# Predictions of a model fitted to DFT (not first-principles results)

* cubic SnMg₆O₈ [Fm3̄m, cubic], V_Sn⁰, Sn-rich: ML-DFT-r2SCAN energy of formation 9.70 eV
* tetragonal SrNa₂GeS₄ [I4̄2m, tetragonal]: ML-r2SCAN and r2SCAN+rVV10 static dielectric constant ε0 9.9
* AuZn(100) covered by SrSb₂O₆(112̄0), fit 4: ML-r2SCAN+rVV10 (remark: this method failed a lab check) ideal work of separation 1.99 J/m²
* triclinic Ga₈Cd₈AsP₇S₈ [P1, triclinic], (100)-oriented surface: ML-DFT-r2SCAN IP 5.77 eV
* MgEr/Ga₂AsP(001) stack: ML-r2SCAN with HSE06 band edges (remark: this method failed a lab check; 4f levels left out) n-type barrier height 0.73 eV
* triclinic HoLiBa₁₂Ge₁₀O₃₄ [P1̄, triclinic]: ML-r2SCAN, quasi-harmonic to first order r²SCAN orientation-averaged coefficient of linear thermal expansion at 300 K 11.5 ppm/K
* PbHf2O5 [P-1]: ML-G0W0 with spin-orbit coupling predicted Eg 4.09 eV
* rhombohedral AlMgSbSe [R3m, rhombohedral], (112̄0)-oriented surface, from the bulk band edges: ML-DFT-HSE06 IP 5.28 eV